Estimated by a model fitted to DFT

{"compound": "zinc-blende GaP", "system": "Mg on Ga's site next to Na on Ga's site", "method": "estimated HSE06", "equilibrium binding energy at the valence band's top [eV]": 0.42}
{"compound": "theta-Al2O3", "system": "Mn_i interstitial beside In at an Al site", "method": "ML-estimated HSE06", "complex binding energy for total charge +3 [eV]": 0.01}
{"compound": "β-Si3N4", "system": "substitutional Zn on the Si site in the first coordination shell of the Mg-on-Si substitution", "method": "ML-estimated HSE06", "remark": "shallow levels aren't counted", "ε(0/-1) − E_V [eV]": 0.82}
{"compound": "ZrSiO4", "space_group": "I41/amd", "system": "tantalum migration by the interstitial mechanism, zircon-type, charge +5", "method": "estimated r2SCAN", "migration barrier [eV]": 1.06}
{"compound": "wurtzite GaN", "system": "S_N-V_Ga complex", "method": "surrogate HSE06", "remark": "shallow levels aren't counted", "E(0/-1) − E_VBM [eV]": 1.5}
{"compound": "diamond", "system": "Sn occupying one C site paired with Bi on the C sublattice at nearest-neighbour distance", "method": "estimated HSE06", "association energy for Bi_C(+1) + Sn_C(0) + h⁺ → Bi_C–Sn_C(+2) [eV]": -1.5}
{"compound": "bulk hexagonal BN", "system": "Al at a site normally held by B immediately neighbouring K at a site normally held by B", "method": "surrogate HSE06", "energy released by the reaction Al_B(0) + K_B(+2) → Al_B–K_B(+2) [eV]": 1.14}
{"compound": "monoclinic HfO2", "system": "calcium in place of one hafnium atom paired with selenium replacing an oxygen atom", "method": "surrogate HSE06", "binding energy (positive if they attract) (between neutral defects) [eV]": 2.94}
{"compound": "monoclinic ZrO2", "space_group": "P21/c", "system": "vacancy on the Zr sublattice directly beside C on the O sublattice", "method": "surrogate HSE06", "energy lowering upon pairing, C_O(+6) + v_Zr(-4) → C_O–v_Zr(+2) [eV]": 6.16}
{"compound": "Ge", "space_group": "Fd-3m", "system": "Sb on Ge moving with a neighbouring V_Ge, q = -1, diamond-cubic", "method": "ML-HSE06", "activation energy for migration [eV]": 0.93}
{"compound": "zinc-blende CdTe", "system": "Ba-on-Cd substitution as a nearest neighbour of B substituting for Cd", "method": "ML-HSE06", "complex binding energy, B_Cd(+1) + Ba_Cd(0) → B_Cd–Ba_Cd(+1) [eV]": 0.34}
{"compound": "3C-SiC", "space_group": "F-43m", "system": "Cl on Si's site next to Ta on Si's site", "method": "surrogate HSE06", "binding energy for Cl_Si(-1) + Ta_Si(+1) → Cl_Si–Ta_Si(0) [eV]": 1.15}
{"compound": "In2O3", "system": "Br on O moving with a neighbouring V_O in the +1 charge state, bixbyite", "method": "ML-estimated r2SCAN", "rate-limiting migration barrier [eV]": 2.67}
{"compound": "zinc-blende InP", "system": "interstitially diffusing N carrying total charge -1", "method": "surrogate HSE06", "long-range migration barrier [eV]": 1.69}
{"compound": "zinc-blende GaAs", "system": "Ca_Ga-W_Ga complex", "method": "estimated HSE06", "remark": "shallow levels aren't counted", "transition level above valence band (0/-1) [eV]": 1.27}
{"compound": "rhombohedral LaAlO3", "system": "F atom at an interstitial site beside Sn substituting for La", "method": "ML-HSE06", "remark": "shallow levels aren't counted", "energy of the +1/0 transition above the valence band top [eV]": 0.78}
{"compound": "crystalline InGaZnO4, with Ga and Zn ordered in rows", "system": "Si at a site normally held by Zn and a single Ga vacancy on neighbouring sites", "method": "surrogate HSE06", "binding energy of the neutral pair [eV]": 4.52}
{"compound": "wurtzite BeO", "system": "Na at a Be site next to Si on the Be site", "method": "estimated HSE06", "remark": "shallow levels aren't counted", "-1/-3 ionization level above the VBM [eV]": 8.85}
{"compound": "bixbyite Sc2O3", "system": "1NN complex of C substituting for Sc with N at a site normally held by O", "method": "ML-HSE06", "binding energy of the complex formed via C_Sc(+1) + N_O(+2) → C_Sc–N_O(+3) [eV]": 1.81}
{"compound": "diamond cubic Si", "space_group": "Fd-3m", "system": "N_Si-Fe_i complex", "method": "ML-predicted HSE06", "remark": "shallow levels aren't counted", "ε(+1/0) above the valence band maximum [eV]": 0.44}
{"compound": "quartz-type GeO2", "system": "oxygen vacancy paired with a carbon atom at an interstitial site", "method": "ML-predicted HSE06", "remark": "shallow levels aren't counted", "location of ε(+3/+2) above the valence band edge [eV]": 0.71}
{"compound": "rutile SnO2", "space_group": "P42/mnm", "system": "substitutional Li on the Sn sublattice next to substitutional Sn on the O sublattice", "method": "ML-predicted HSE06", "remark": "shallow levels aren't counted", "ε(+3/+1) referenced to the valence band edge [eV]": 2.03}
{"compound": "cubic CaF2", "system": "Al at a site normally held by Ca and one H atom in an interstitial position side by side", "method": "estimated HSE06", "reaction energy gain for Al_Ca(-1) + H_i(-1) → Al_Ca–H_i(-2) [eV]": 0.28}
{"compound": "A-type La2O3", "system": "Zr replacing a La atom beside Sn replacing a La atom", "method": "ML-estimated HSE06", "complex binding energy for total charge +2 [eV]": 0.28}
{"compound": "tetragonal SrTiO3", "system": "substitutional F on the O sublattice paired with substitutional P on the Ti sublattice", "method": "ML-estimated HSE06", "remark": "shallow levels aren't counted", "+2/0 thermodynamic level below the CBM [eV]": 0.14}
{"compound": "fluorite CeO2", "system": "Al occupying one Ce site paired with an interstitial Fe atom at nearest-neighbour distance", "method": "surrogate HSE06", "complex binding energy for total charge +4 [eV]": 1.38}
{"compound": "Si2N2O", "space_group": "Cmc21", "system": "first-neighbour pair formed by B occupying one Si site and Ti occupying one Si site", "method": "ML-HSE06", "binding energy for B_Si(-1) + Ti_Si(0) → B_Si–Ti_Si(-1) [eV]": 0.32}
{"compound": "bulk 2H-WSe2", "system": "O_Se-Ti_W pair", "method": "ML-HSE06", "binding energy for O_Se(0) + Ti_W(-2) → O_Se–Ti_W(-2) [eV]": 0.32}
{"compound": "α-quartz SiO2", "system": "nearest-neighbor pair of the oxygen vacancy and yttrium replacing a silicon atom", "method": "estimated HSE06", "neutral-state association energy [eV]": 3.1}
{"compound": "Ir", "space_group": "Fm-3m", "system": "vacancy-mediated niobium diffusion, fcc, on Ir's site, paired with a vacancy of Ir", "method": "estimated r2SCAN", "long-range migration barrier [eV]": 2.47}
{"compound": "wurtzite AlN", "space_group": "P63mc", "system": "Ag on Al's site next to Ti on Al's site", "method": "ML-predicted HSE06", "binding energy at E_F = the valence band's top [eV]": -0.12}
{"compound": "Hf0.5Zr0.5O2 in hafnia's polar orthorhombic form, with Hf and Zr in alternate (001) planes", "system": "Ca on Hf's site next to W on Zr's site", "method": "surrogate HSE06", "remark": "shallow levels aren't counted", "energy of the -2/-3 transition above the valence band top [eV]": 5.08}